A fitted model's guesses for known or invented materials (not simulated directly):

rhombohedral AuHf4Ni2Pt (space group No. 166); ML-r²SCAN; second-order elastic constant C12 144 GPa
monoclinic Au7Co7PPd4 (space group No. 9); ML-r²SCAN; second-order elastic constant C12 136 GPa
tetragonal CaCoGa6 (space group No. 123); ML-r²SCAN; second-order elastic constant C12 45 GPa
orthorhombic ordered Hf0.5Ti0.5Se2 (space group No. 65); ML-r²SCAN; second-order elastic constant C12 4 GPa